Estimates, from a fitted model

# ML-estimated band gap [eV]; ML-estimated Debye temperature θ_D [K]; ML-estimated volume per atom [Å³]
BiFe₃(AlO₃)₄: 2.4, 580, 10.16
P6₃mc Cd₀.₉₂I₂Pb₀.₀₈: 3.1, 120, 37.1
Zn₀.₅Cd₀.₅SiAs₂: 1.7, 310, 22.5
BaGaSBrN: 2.9, 220, 24.0
EuCdGeO₄: 2.8, 330, 14.74
Cu₆Se₅NCl: 1.3, 220, 18.60
GaBiCl₆: 3.5, 160, 28.9
ZnBiO2F: 3.0, 290, 13.69